Estimates for ideal, clean interfaces

Pm-3m PrCd(100) on Fm-3m HoS(100) by surrogate r2SCAN+rVV10 → work of separation 1.68 J/m²
R-3m NaYS2(0001) on a R-3m YOF(0001) substrate by surrogate r2SCAN+rVV10 → work of separation 0.42 J/m²
I4/mcm CuAl2(211) on P-3m1 Sc2C(0001) by surrogate r2SCAN+rVV10 → work of separation 2.84 J/m²
P6/mmm ThIr5(0001) on Pm-3m PrHg(110) by surrogate r2SCAN+rVV10 → work of separation 3.96 J/m²
R-3m PtTe(0001) on a R-3 CrI3(0001) substrate by surrogate r2SCAN+rVV10 (remark: this method failed a lab check: work of separation) → work of separation 0.35 J/m²
Pm-3m FeCo(110) on a Pm-3m Ni3Ge(100) substrate by surrogate r2SCAN+rVV10 → work of separation 4.61 J/m²
R-3m AgInO2(01-12) on R-3m KPrTe2(10-14) by surrogate r2SCAN+rVV10 → work of separation 0.83 J/m²
P-6m2 MoP(0001) on a Pm-3m NdB6(111) substrate by surrogate r2SCAN+rVV10 → work of separation 3.57 J/m²
C2/m TaTe2(20-1) on a P6_3/mmc Mg(10-11) substrate by surrogate r2SCAN+rVV10 → work of separation 0.92 J/m²
Fm-3m PtIn2(111) on a Pm-3m LaPd3(111) substrate by surrogate r2SCAN+rVV10 → work of separation 1.93 J/m²
Pm-3m ScRh3(111) on a Fd-3m MgAl2O4(111) substrate by surrogate r2SCAN+rVV10 (remark: this method failed a lab check: work of separation) → work of separation 3.03 J/m²
P6_222 NbSi2(10-10) on a Pm-3m SrTl(110) substrate by surrogate r2SCAN+rVV10 → work of separation 1.81 J/m²
Pm-3m MgAu(100) on an Ia-3 Lu2O3(100) substrate by surrogate r2SCAN+rVV10 (remark: this method failed a lab check: work of separation) → work of separation 1.35 J/m²
Pm-3m FeRh(100) on a R-3m Sr2NI(10-14) substrate by surrogate r2SCAN+rVV10 (remark: this method failed a lab check: work of separation) → work of separation 1.81 J/m²
Ti(0001) on Sc2Si2O7(110) (thortveitite structure) by surrogate r2SCAN+rVV10 (remark: this method failed a lab check: a work of adhesion's change between two substrates) → work of separation 1.86 J/m²
I-42m Cu2CdSnS4(001) on a Pnma Ba3GeO(010) substrate by surrogate r2SCAN+rVV10 → work of separation 1.39 J/m²
P6/mmm NbAu2(11-20) on Pm-3m ErMg(100) by surrogate r2SCAN+rVV10 → work of separation 3.38 J/m²
Pa-3 PdAs2(111) on R-3m RbDyS2(0001) by surrogate r2SCAN+rVV10 (remark: this method failed a lab check: work of separation) → work of separation 0.43 J/m²
Pm-3m LuMg(110) on a Cmc2_1 Y3GaO6(110) substrate by surrogate r2SCAN+rVV10 (remark: this method failed a lab check: work of separation) → work of separation 2.46 J/m²
R-3m Pt3Te4(0001) on a P2/c GdTaO4(010) substrate by surrogate r2SCAN+rVV10 (remark: this method failed a lab check: work of separation) → work of separation 0.37 J/m²
Fm-3m La(100) on a Fm-3m BaO(100) substrate by surrogate r2SCAN+rVV10 (remark: this method failed a lab check: work of separation) → work of separation 1.29 J/m²
Fd-3m Bi2Ir2O7(111) on a R-3m Y2C(0001) substrate by surrogate r2SCAN+rVV10 → work of separation 5.21 J/m²
Cmmm BiTi8O7(010) on a Pbam Ru5Si3(110) substrate by surrogate r2SCAN+rVV10 → work of separation 2.96 J/m²
Cmcm VB(111) on a P6_3mc ZnO(10-10) substrate by surrogate r2SCAN+rVV10 (remark: this method failed a lab check: work of separation) → work of separation 1.99 J/m²
P4/mmm TiAlN2(001) [rock salt (100)] on a R-3m Ge4As2Te7(0001) substrate by surrogate r2SCAN+rVV10 (remark: this method failed a lab check: work of separation) → work of separation 1.08 J/m²
Pnma SrCO3(101) on P21/m HfS3(001) by surrogate r2SCAN+rVV10 → work of separation 0.28 J/m²
Pbam Y4C5(010) on an I4_1/amd CaCrO4(100) substrate by surrogate r2SCAN+rVV10 (remark: this method failed a lab check: work of separation) → work of separation 2.92 J/m²
Fm-3m LaMg3(100) on a Fd-3m LaNi2(100) substrate by surrogate r2SCAN+rVV10 → work of separation 2.43 J/m²
P-3m1 Ag2F(01-11) on a P6_3/mmc GaSe(0001) substrate by surrogate r2SCAN+rVV10 (remark: this method failed a lab check: work of separation) → work of separation 0.58 J/m²
Fm-3m TbTe(100) on a Pm-3m MgPd(110) substrate by surrogate r2SCAN+rVV10 → work of separation 1.26 J/m²
Pnma Ru2Si(001) on an I4_1md NbAs(103) substrate by surrogate r2SCAN+rVV10 → work of separation 2.98 J/m²
Fd-3m TiW(110) [bcc (110)] on a Fm-3m Co2MnAl(110) substrate by surrogate r2SCAN+rVV10 → work of separation 4.69 J/m²